Machine-learning estimates, not calculations

diamond cubic Si (space group Fd-3m), In occupying one Si site in the first coordination shell of an interstitial N atom by ML-predicted HSE06 → fixed-charge binding energy for In_Si(-1) + N_i(0) → In_Si–N_i(-1) 0.47 eV
baddeleyite-type HfO2, potassium atom occupying a hafnium site beside fluorine at an oxygen site by surrogate HSE06 → binding energy, neutral complex from neutral partners 5.5 eV